Estimates for ideal, clean interfaces

compound  theory  ideal work of separation (W_sep) [J/m2]
Fddd TiGe2(010) on P-3m1 Sb2Te(0001)  ML-estimated r²SCAN+rVV10  0.75